Machine-learning estimates, not calculations

Compound, Case, Functional, Remark, Result
GaSb, Hf(Ga)-N(Sb) associate, ML-HSE06, shallow levels aren't counted, ε(+/0) − E_v 0.58 eV
CdTe, P(Te)-Sr(Cd) associate, ML-estimated HSE06, shallow levels aren't counted, ε(+/−) − E_v 0.21 eV